Values estimated by a neural network for materials that may not exist.

Cu2O(111) (Pn-3m)/Ag2BaS2(0001) (P-3m1) | ML-r²SCAN+rVV10 with HSE06 band edges | valence band offset (Cu2O relative to Ag2BaS2) 0.67 eV
AgPtAsS2 in Cmc21, orthorhombic, (010) facet | ML-DFT-r2SCAN | VBM depth below vacuum 4.44 eV
SrTiO3/K0.5Na0.5SbO3 heterojunction on NdGaO3(001) | an ML model of a dielectric-dependent hybrid + spin-orbit coupling (remark: this method failed a lab check) | conduction band offset (K0.5Na0.5SbO3 relative to SrTiO3) -1.81 eV
Fr3Nb2Br9 in P4/ncc, tetragonal | ML-r²SCAN+rVV10 | estimated electronic band gap 0.56 eV
Y2SiO5(001) with a Ni(111) overlayer | ML-r²SCAN+rVV10 with HSE06 band edges | Schottky barrier height for electrons 3.39 eV
SnO2(100) (P42/mnm)/ZrGeTe4(010) (Cmc21), coincidence cell 2 | ML-r²SCAN+rVV10 with HSE06 band edges | valence band offset (SnO2 relative to ZrGeTe4) -3.24 eV
MgZn3Fe3Ni13As3O29 in P21/m, monoclinic | ML-r²SCAN+U | effective mass of a hole (m*_h) 4.3 m_0
Lu3Ni gate electrode on a-Al2O3, interfacial oxygen 4.5 nm⁻² | ML-DFT-r2SCAN (remark: a learned potential made the glass) | ideal work of separation with unrelaxed surfaces 3.68 J/m^2
InSi3N5 in Pna21, orthorhombic, (010) facet, from the bulk band edges | ML-DFT-r2SCAN | VBM depth below vacuum 6.21 eV
P7O13 in P-1 | ML-DFT-r2SCAN | bulk modulus B_0 20.0 GPa
Zr0.36Si0.25Ta0.24La0.15O2.04 glass | ML-r²SCAN+rVV10 (remark: a learned potential made the glass) | modulus of elasticity in tension 94 GPa
Cs2Hg2MgTe4 in Ibam, orthorhombic | ML-DFT-HSE06 | estimated electronic band gap 2.03 eV
Mg2Te3O8 in C2/c, monoclinic | ML-r²SCAN+U and HSE06 | ε(0) 13.1
NbTe3 in C2/m, monoclinic, (20-1) facet | ML-RPBE | CO adsorption energy using the revised PBE functional of Hammer, Hansen and Nørskov -0.13 eV
NbSi2 on GaN(10-10) | ML-DFT-r2SCAN | areal energy density of the interface 1.91 J/m^2
Cu2InAlTe4 in I-4, tetragonal, Mg on the In site (Mg_In) | ML-DFT-HSE06 (remark: further charges may be stable) | (0/-) CTL above the VBM 0.04 eV
Ba2GaVO6 in P-1, triclinic | ML-r²SCANh | estimated electronic band gap 3.88 eV
LiPd2Sb in Fm-3m, cubic | ML-DFT-r2SCAN | ω_p 6.93 eV
amorphous SiO2/HfO2 with a mixed-oxide dipole layer (75% B, 25% Ba) | ML-DFT-r2SCAN (remark: a learned potential made the glass; this method failed a lab check; the HfO2 is largely crystalline) | gate threshold voltage shift -0.684 V
AlGaN2(0001)–VCoSi interface | ML-r²SCAN with HSE06 band edges (remark: this method failed a lab check) | Schottky barrier height for electrons 1.27 eV
Cd3In2Se6 in P3m1 | ML-r²SCAN+rVV10 | bulk modulus B_0 43.0 GPa
Y10Cu19 in P42/n, tetragonal, (100) facet | an ML model of the study of adsorption in HSE06+D4 (starting from r²SCAN's structures) | energy of adsorption of CO from the D4-corrected HSE06 hybrid functional -2.23 eV
HfCo4P12 in Im-3 | ML-DFT-r2SCAN | ΔE_f -0.49 eV/atom
BaAg5S4 in P-1, triclinic | ML-r²SCAN+rVV10 | ω_p 1.58 eV